MgInCl3 (P63/mmc) by ML-r²SCAN+rVV10 → CBM effective mass 0.65 m_e
AlTl9Cd9Br30 (C2/m) by ML-r²SCAN+rVV10 → CBM effective mass 0.68 m_e